Compound; Method; Remark; Electron barrier from the first layer into the second [eV]
junction between β-Al₀.₂₅In₀.₂₅Ga₁.₅O₃ and β-Al₀.₇₅Ga₁.₂₅O₃, (001) orientation, at the in-plane lattice constant of β-Al₁.₅In₀.₂₅Ga₀.₂₅O₃; an ML model of a dielectric-dependent hybrid with spin–orbit coupling; this method failed a lab check; 0.70
K0.5Na0.5TaO3/Sr0.5Pb0.5ZrO3 on Sr0.5Pb0.5HfO3(001); an ML model of a dielectric-dependent hybrid with spin–orbit coupling; this method failed a lab check; 1.42
NaTa0.25Nb0.75O3/Ca0.5Pb0.5HfO3 on K0.5Ag0.5NbO3(001); an ML model of a dielectric-dependent hybrid with spin–orbit coupling; this method failed a lab check; 2.00
junction between strontium hafnate and lanthanum aluminate, (001) orientation, at the in-plane lattice constant of SrTiO₃; an ML model of a dielectric-dependent hybrid with spin–orbit coupling; this method failed a lab check; -0.56